Output of a DFT surrogate for known or invented materials

When Sn and Y on each other's sites in TlYSnSe3 in P21/m (charge: 0) is calculated with ML-r2SCAN+rVV10, the formation energy of a close antisite pair is 1.00 eV. We ran ML-r2SCAN+rVV10 with HSE06 band edges on I41md NbP(001) on I41/a SrWO4(001) (remark: this method failed a lab check) and found that its Schottky barrier height for electrons is 1.16 eV. We ran ML-r2SCAN meta-GGA on ReO3-type ScF3 and found that its ΔH_f is -3.92 eV/atom. When the aluminum titanium hafnium nitride AlTi2HfN5 in No. 129 is calculated with ML-r2SCAN meta-GGA, the predicted E_g is 0.00 eV. We ran ML-r2SCAN+U on a neutral Va_O center in barium magnesium titanium oxide Ba2MgTiO5 in No. 46 (O-rich regime) and found that its ΔE_f is 5.64 eV. When CsRhTe2 in P63/mmc is calculated with ML-r2SCAN+rVV10, the predicted E_g is 0.72 eV. When amorphous In-Sn-Zn-O (cation ratio In:Sn:Zn = 51:43:6) is calculated with ML-r2SCAN with HSE06's shift (remark: a learned potential made the glass; this method failed a lab check), the predicted optical gap E_opt from Tauc extrapolation is 2.07 eV. We ran ML-r2SCAN meta-GGA on Ti5Sn3 on ZnSe(110) and found that its interface energy E_int is 0.05 J/m2. We ran ML-HSE06 hybrid DFT on a W_Ta center in lithium tantalum niobium oxide Li4Ta3NbO12 in No. 146 (remark: further charges may be stable) and found that its (0/1-) thermodynamic transition level above the valence band edge is 4.36 eV. When Ca3Sc2O6 in I4/mmm is calculated with ML-r2SCAN meta-GGA, the high-frequency dielectric constant is 3.84. We ran ML-r2SCAN meta-GGA on the strontium zinc germanide SrZnGe in No. 217 and found that its K_0 is 49.5 GPa. When a Gd_Ag center in silver zinc indium fluoride AgZnInF6 in No. 163 is calculated with ML-HSE06 hybrid DFT (remark: further charges may be stable; 4f levels left out), the (1+/0) thermodynamic transition level above the valence band edge is 3.28 eV. We ran ML-r2SCAN meta-GGA on the Fe-Co-Ni compound Fe4Co3Ni in No. 229 and found that its shear modulus G is 101 GPa. We ran ML-HSE06+SOC on AlAs0.9375Sb0.0625/In0.625Al0.375P on InP(001) (remark: this method failed a lab check) and found that its barrier height for electrons going from AlAs0.9375Sb0.0625 to In0.625Al0.375P is 0.14 eV. When amorphous AlNaSiOx (Al:Na:Si = 50:27:23) is calculated with ML-r2SCAN+rVV10 (remark: a learned potential made the glass), the formation energy E_f is -2.98 eV/atom. We ran ML-r2SCAN with HSE06 band edges on a VPd2/Ga2AsP(001) Schottky junction (remark: this method failed a lab check) and found that its Schottky barrier height for electrons is 1.10 eV.